These calculated values have been blurred a little, so none is exact

Calculations on a manganese dopant on a gallium site in wurtzite GaN (P6_3mc) with approximate HSE06 hybrid DFT yield an ε(+/0) − Ev of 1.02 eV.
Calculations on Ru_i migration in SiC (P6_3mc) (4H, q = +2) with approximate r2SCAN meta-GGA yield a barrier to migration along the (0 0 1) plane of 3.11 eV.
With approximate HSE06 hybrid DFT, we obtain for N_i migration in Ga2O3 (C2/m) (β-phase, q = +3) an energy barrier for migration along [0 1 0] of 0.77 eV.
With approximate HSE06 hybrid DFT, we obtain for an aluminum–aluminum defect pair (Al_Hf–Al_Hf) in m-HfO2 (remark: the host may rearrange around Al_Hf–Al_Hf(+2); a lower state of Al_Hf–Al_Hf(+2) may be missing) an ε(2+/0) − Ev of 0.57 eV.
Calculations on La on Zr's site next to Sr on Hf's site in HfZrO4 (Pc) (an ordered alloy) with approximate HSE06 hybrid DFT yield a pairing energy (positive = bound) for La_Zr^- + Sr_Hf^2- → (La_Zr–Sr_Hf)^3- of -0.41 eV.
With approximate HSE06 hybrid DFT, we obtain for S on O's site next to a vacancy of Zn in wurtzite ZnO (P63mc) (remark: S_O–v_Zn can rearrange into a lower defect) a pairing energy (positive = bound) for S_O^0 + V_Zn^+ → (S_O–V_Zn)^+ of 3.14 eV.
With approximate HSE06 hybrid DFT, we obtain for Ta_i migration in AlN (P6_3mc) (wurtzite, q = +2, unpaired electrons: 1) a barrier to migration along the (0 0 1) plane of 1.47 eV.